amorphous Ge19Si7As30Se44
functional: ML-r2SCAN+rVV10
remark: a learned potential made the glass
mass per unit volume: 4.3 g cm⁻³

amorphous La63Si37 oxide
functional: ML-r2SCAN+rVV10
remark: a learned potential made the glass
mass per unit volume: 5.2 g cm⁻³

amorphous Ta83Ge14Sb3
functional: ML-r2SCAN+rVV10
remark: a learned potential made the glass
mass per unit volume: 14.9 g cm⁻³

amorphous Ge32As35Te26Se7
functional: ML-r2SCAN+rVV10
remark: a learned potential made the glass
mass per unit volume: 5.1 g cm⁻³

amorphous Ti81Sr19 oxide
functional: ML-r2SCAN+rVV10
remark: a learned potential made the glass
mass per unit volume: 4.1 g cm⁻³

amorphous Si47Ca46Na7 oxide
functional: ML-r2SCAN+rVV10
remark: a learned potential made the glass
mass per unit volume: 2.8 g cm⁻³

amorphous Pb64Ge17Si19
functional: ML-r2SCAN+rVV10
remark: a learned potential made the glass
mass per unit volume: 7.5 g cm⁻³

amorphous 71PbO·29B2O3
functional: ML-r2SCAN+rVV10
remark: a learned potential made the glass
mass per unit volume: 6.6 g cm⁻³

amorphous 63HfO2·29ZrO2·8SrO
functional: ML-r2SCAN+rVV10
remark: a learned potential made the glass
mass per unit volume: 7.9 g cm⁻³

amorphous Sb24P14Ge3Se59
functional: ML-r2SCAN+rVV10
remark: a learned potential made the glass
mass per unit volume: 4.6 g cm⁻³

amorphous Co46Sc40P14 oxide
functional: ML-r2SCAN+rVV10
remark: a learned potential made the glass
mass per unit volume: 4.2 g cm⁻³

amorphous 85.7BaO·9.7K2O·4.6Ta2O5
functional: ML-r2SCAN+rVV10
remark: a learned potential made the glass
mass per unit volume: 5.4 g cm⁻³

amorphous Fe44Co20Ta4B32
functional: ML-r²SCAN
remark: a learned potential made the glass
mass per unit volume: 8.1 g cm⁻³

amorphous Ir65Fe18P17
functional: ML-r²SCAN
remark: a learned potential made the glass
mass per unit volume: 15.0 g cm⁻³

amorphous Ga39In34Bi27 oxide
functional: ML-r2SCAN+rVV10
remark: a learned potential made the glass
mass per unit volume: 6.8 g cm⁻³

amorphous 50Ta2O5·28.6Nb2O5·21.4SiO2
functional: ML-r2SCAN+rVV10
remark: a learned potential made the glass
mass per unit volume: 5.7 g cm⁻³

amorphous Ge19Te62S19
functional: ML-r2SCAN+rVV10
remark: a learned potential made the glass
mass per unit volume: 4.9 g cm⁻³

amorphous Si66Ti19La15 oxide
functional: ML-r2SCAN+rVV10
remark: a learned potential made the glass
mass per unit volume: 3.2 g cm⁻³

amorphous Si24As7Se69
functional: ML-r2SCAN+rVV10
remark: a learned potential made the glass
mass per unit volume: 3.5 g cm⁻³

amorphous 69.8SiO2·16.3In2O3·14TiO2
functional: ML-r2SCAN+rVV10
remark: a learned potential made the glass
mass per unit volume: 3.6 g cm⁻³

amorphous Ag53Hf26Sn21 oxide
functional: ML-r2SCAN+rVV10
remark: a learned potential made the glass
mass per unit volume: 8.1 g cm⁻³

amorphous Mo62Cu25Si13
functional: ML-r²SCAN
remark: a learned potential made the glass
mass per unit volume: 9.1 g cm⁻³

amorphous Ta81W11Co8
functional: ML-r²SCAN
remark: a learned potential made the glass
mass per unit volume: 16.0 g cm⁻³

amorphous 66.7GeO2·13.3Bi2O3·11.3Ta2O5·8.7Al2O3
functional: ML-r2SCAN+rVV10
remark: a learned potential made the glass
mass per unit volume: 5.6 g cm⁻³